Surrogate-model predictions for known or invented materials (not simulated directly)

ML-DFT (r2SCAN) predicts that the (0001) surface of Sr(SH)2 in P-3m1 has a VBM depth below vacuum of 5.68 eV.

ML-r²SCAN+rVV10 predicts that a (201) slab of C13H18N2O6 in P-1 has a VBM depth below vacuum of 5.70 eV.

ML-DFT (r2SCAN) gives a (111) slab of Eu2Ge2O7 in Fd-3m a VBM depth below vacuum of 5.60 eV.

ML-r²SCAN+rVV10 gives a (001) slab of K2ZnW2O8 in P-4 a VBM depth below vacuum of 6.71 eV.